At the ML-r²SCAN+rVV10 level, Si$_{0.78}$Al$_{0.17}$Zn$_{0.05}$O$_x$ glass (remark: a learned potential made the glass) shows a density of 2.38 g/cm³.
According to ML-r²SCAN+rVV10, Si$_{0.32}$Zr$_{0.31}$Y$_{0.26}$Sc$_{0.11}$O$_{1.81}$ glass (remark: a learned potential made the glass) has a density of 4.30 g/cm³.
At the ML-r²SCAN+rVV10 level, amorphous Zn86Ga14 oxide (remark: a learned potential made the glass) shows a density of 5.44 g/cm³.
At the ML-r²SCAN+rVV10 level, SnGeZrO$_x$ glass (Sn:Ge:Zr = 88:8:4) (remark: a learned potential made the glass) shows a density of 6.36 g/cm³.
According to ML-r²SCAN+rVV10, Ga$_{0.97}$Hf$_{0.03}$O$_x$ glass (remark: a learned potential made the glass) has a density of 5.43 g/cm³.
At the ML-r²SCAN+rVV10 level, aluminum hafnium oxynitride glass (Al$_{0.58}$Hf$_{0.42}$O$_{0.873}$N$_{0.558}$) (remark: a learned potential made the glass) shows a density of 6.50 g/cm³.
According to ML-r²SCAN+rVV10, Si$_{0.63}$Al$_{0.32}$Ba$_{0.05}$O$_{1.79}$ glass (remark: a learned potential made the glass) has a density of 2.59 g/cm³.
According to ML-r²SCAN, non-crystalline Fe$_{0.7}$Ga$_{0.26}$Nb$_{0.04}$ (remark: a learned potential made the glass) has a density of 7.78 g/cm³.
According to ML-r²SCAN+rVV10, In$_{0.4}$Zn$_{0.33}$Ge$_{0.27}$O$_{1.47}$ glass (remark: a learned potential made the glass) has a density of 5.84 g/cm³.
According to ML-r²SCAN+rVV10, Sb$_{0.45}$Se$_{0.4}$Zr$_{0.15}$ glass (remark: a learned potential made the glass) has a density of 5.53 g/cm³.
At the ML-r²SCAN level, non-crystalline Mg$_{0.63}$Ti$_{0.32}$Fe$_{0.05}$ (remark: a learned potential made the glass) shows a density of 2.73 g/cm³.
According to ML-r²SCAN+rVV10, Ta$_{0.6}$Hf$_{0.26}$Si$_{0.14}$O$_{2.3}$ glass (remark: a learned potential made the glass) has a density of 7.20 g/cm³.
At the ML-r²SCAN+rVV10 level, Ca$_{0.54}$P$_{0.46}$O$_{1.69}$ glass (remark: a learned potential made the glass) shows a density of 3.06 g/cm³.
At the ML-r²SCAN level, amorphous Ti87Hf13 (remark: a learned potential made the glass) shows a density of 6.00 g/cm³.
At the ML-r²SCAN+rVV10 level, Sn$_{0.54}$In$_{0.34}$Ge$_{0.12}$O$_{1.83}$ glass (remark: a learned potential made the glass) shows a density of 6.46 g/cm³.
At the ML-r²SCAN+rVV10 level, amorphous Si74Y26 oxynitride with 33% N (remark: a learned potential made the glass) shows a density of 3.42 g/cm³.
According to ML-r²SCAN+rVV10, Al$_{0.65}$Hf$_{0.25}$Zr$_{0.1}$O$_{1.68}$ glass (remark: a learned potential made the glass) has a density of 5.38 g/cm³.
At the ML-r²SCAN+rVV10 level, amorphous Bi79Fe12Si5Te4 oxide (remark: a learned potential made the glass) shows a density of 7.86 g/cm³.
According to ML-r²SCAN+rVV10, amorphous Zn71W16Ga7Ge6 oxide (remark: a learned potential made the glass) has a density of 5.85 g/cm³.
According to ML-r²SCAN, non-crystalline Fe$_{0.49}$Hf$_{0.36}$B$_{0.15}$ (remark: a learned potential made the glass) has a density of 11.00 g/cm³.
According to ML-r²SCAN+rVV10, Te$_{0.73}$Ba$_{0.2}$Ge$_{0.07}$O$_{1.8}$ glass (remark: a learned potential made the glass) has a density of 5.39 g/cm³.
At the ML-r²SCAN+rVV10 level, potassium yttrium oxynitride glass (K$_{0.52}$Y$_{0.48}$O$_{0.84}$N$_{0.093}$) (remark: a learned potential made the glass) shows a density of 4.00 g/cm³.
At the ML-r²SCAN+rVV10 level, La$_{0.48}$Bi$_{0.39}$Hf$_{0.13}$O$_{1.56}$ glass (remark: a learned potential made the glass) shows a density of 7.42 g/cm³.
According to ML-r²SCAN+rVV10, B$_{0.75}$Hf$_{0.21}$Ge$_{0.04}$O$_{1.63}$ glass (remark: a learned potential made the glass) has a density of 3.76 g/cm³.